| crystal | symmetry | system | functional | remark | result |
|---|---|---|---|---|---|
| AlB$_4$As$_5$(312) surface | I$\bar{4}$ | - | ML-DFT-r2SCAN | - | surface energy σ 1.30 J m⁻² |
| junction between InAs$_{1-x}$Sb$_x$ (x = 0.5) and AlAs$_{1-x}$Sb$_x$ (x = 0.75) on InAs$_{0.625}$Sb$_{0.375}$(001) | - | - | ML-HSE06 + spin-orbit coupling | this method failed a lab check | valence band lineup (first layer measured from the second layer) 0.19 eV |
| C$_{10}$H$_8$Hg$_2$N$_6$S$_4$ | C2/c | - | ML-r²SCAN+rVV10 | - | predicted bandgap 3.12 eV |
| Tm$_4$Te$_7$As | Cccm | - | ML-r²SCAN+rVV10 | 4f levels left out | predicted bandgap 0.00 eV |
| LiSb4H3Br8 | Pm | - | ML-DFT-r2SCAN | - | B$_0$ 9.8 GPa |
| Cu$_2$CdSiSeS$_3$ | Cm | missing copper atom | ML-DFT-HSE06 | further charges may be stable | (0/-) charge transition level above the VBM 0.09 eV |
| amorphous Zn42In38Ga20 oxide | - | - | ML-r²SCAN+rVV10 | a learned potential made the glass | mass density 6.08 g cm⁻³ |
| PtRh$_5$Al$_2$ | P3m1 | - | ML-DFT-r2SCAN | - | B$_0$ 240 GPa |
| Rh3Ge7 | Im-3m | - | ML-DFT-r2SCAN | - | predicted bandgap 0.00 eV |
| amorphous Sn69In20Hf11 oxide | - | - | ML-r²SCAN+rVV10 | a learned potential made the glass | modulus of elasticity in tension 128 GPa |
| Na2LiBi | P63/mmc | (21-30) surface, from the bulk band edges | ML-DFT-HSE06 | - | IP 3.24 eV |
| 2H delafossite silver aluminium oxide | - | substitutional chlorine impurity at the oxygen site | ML-r²SCAN with HSE06 band edges | further charges may be stable | (+/0) charge transition level above the VBM 2.79 eV |
| amorphous Ge27Si44As29 | - | - | ML-r²SCAN with HSE06's shift | a learned potential made the glass; this method failed a lab check | predicted optical gap E$_{opt}$ from Tauc extrapolation 1.02 eV |
| CaCN$_2$(01$\bar{1}$2) (R$\bar{3}$m) on KAs(001) (P2$_1$2$_1$2$_1$) | - | - | ML-r²SCAN+rVV10 | this method failed a lab check | work of interfacial separation 0.32 J m⁻² |
| monolayer Bi$_2$Te$_3$ contacted by Sn(101) | - | - | ML-r²SCAN+rVV10 with HSE06 band edges | this method failed a lab check | n-SBH -0.65 eV |
| Ti$_3$HfInGe$_7$(110) surface | C2 | - | ML-DFT-r2SCAN | - | surface energy σ 1.28 J m⁻² |